Rough figures, taken from calculations and perturbed at random

Within approximate HSE06 hybrid DFT, the (O(i) + O(i)) complex in baddeleyite-type hafnium oxide is found to have a pair binding energy (positive means attraction) for (O(i)-O(i))¹⁺ from O(i)⁰ + O(i)¹⁺ of -0.45 eV.
Within approximate HSE06 hybrid DFT, the (v(O) + Ge(Si)) complex in alpha-quartz silica (P3221) is found to have a pair binding energy (positive means attraction) for neutral defects of 1.77 eV.